Machine-learning estimates, not calculations

We ran surrogate HSE06 on interstitial arsenic diffusion in WSe2 (P63/mmc) (bulk 2H, charge -1) and found that its migration barrier is 1.07 eV. When C on Hf moving with a neighbouring V_Hf carrying total charge -4 in HfO2 (Pca21) (polar orthorhombic) is calculated with ML-estimated r2SCAN, the energy barrier for diffusion (excluding formation) is 2.05 eV.